Approximate values: calculated results with some random noise added.

For S_i migration in β-gallia (C2/m, q=+2), we find the approximate r²SCAN upper bound on the migration barrier in the (0 0 1) plane to be about 1.8 eV.
For the acceptor level (0/-1) below Ec of Sr on Hf's site next to a vacancy of O in HfZrO4 (Pc, an ordered alloy), approximate HSE yields about 2.03 eV.
With exchange and correlation described by approximate dielectric-dependent hybrid + SOC, the Ev(NaTaO3) - Ev(La0.5Bi0.5ScO3) for the junction between NaTaO3 and LaxBi1−xScO3 (x = 0.5), strained to GdScO3 (001) is about -1.0 eV.
As for the Zr3Co/SiGe(110) interface (remark: this method failed its lab check), the Schottky barrier to the conduction band with approximate r2SCAN with HSE06 band edges comes out at about 0.67 eV.
Going by approximate r²SCAN, the lowest obtained energy ΔE_min at 5.28 Å defect spacing and charge -1, measured from the closest-pair configuration for molybdenum replacing tungsten neighboring phosphorus replacing selenium in 2H-tungsten diselenide should be about -0.1 eV.
Result for orthorhombic Sb2Se3(100) deposited on tetragonal Si3Ge(110) [diamond structure (100)], approximate r2SCAN+rVV10 with HSE06 band edges level, Ev(Sb2Se3) - Ev(Si3Ge): -0.86 eV.
Note that the approximate r2SCAN+rVV10 with HSE06 band edges Ec(CdS) - Ec(YScO3) for F-43m CdS(110) on Pnma YScO3(001) is about -3.42 eV.
Within approximate HSE, the association energy (neutral defects, positive = bound) for selenium replacing arsenic neighboring a gallium vacancy in GaAs (gallium(III) arsenide) (remark: v_Ga can rearrange into a lower defect) comes to 2.03 eV.
For the GB segregation free energy of antimony in tungsten at 400 K, approximate r²SCAN yields -1.92 eV.
